| compound | space group | system | theory | remark | result |
|---|---|---|---|---|---|
| amorphous Si<sub>0.75</sub>Ca<sub>0.25</sub>O<sub>0.447</sub>N<sub>0.868</sub> | - | - | ML-r2SCAN with HSE06's shift | a learned potential made the glass; this method failed a lab check | predicted Tauc gap 4.8 eV |
| R-3m PtCoO2(0001) on Pmc21 ScAlN2(110) [wurtzite (10-10)], fit 4 | - | - | ML-r2SCAN+rVV10 | this method failed a lab check | ideal work of separation 3.8 J m⁻² |
| Mo2RhO6F3 | C2/c | - | ML-HSE06 | - | electronic part of the relative permittivity (ε<sub>el</sub>) 4.9 |
| Mg<sub>3</sub>PdO<sub>2</sub>(GaO<sub>3</sub>)<sub>2</sub> | C2/m | - | ML-r²SCAN | - | electronic part of the relative permittivity (ε<sub>el</sub>) 4.4 |
| amorphous Fe<sub>94</sub>Au<sub>3</sub>Al<sub>3</sub> | - | - | ML-r²SCAN | a learned potential made the glass; the modulus is about 15% above a fully relaxed glass's | Young's modulus (Y) 142 GPa |
| amorphous Si<sub>0.54</sub>La<sub>0.4</sub>Al<sub>0.06</sub>O<sub>1.057</sub>N<sub>0.475</sub> | - | - | ML-r²SCAN | a learned potential made the glass | predicted E<sub>g</sub> including tail states 3.3 eV |
| Ag2RhIn | P4/mmm | (112) surface | ML-r²SCAN | - | O adsorption energy (r2SCAN) 1.0 eV |
| BaPd<sub>2</sub>P<sub>3</sub> | P2<sub>1</sub>/c | (11-3) slab | ML-r²SCAN | - | WF 4.0 eV |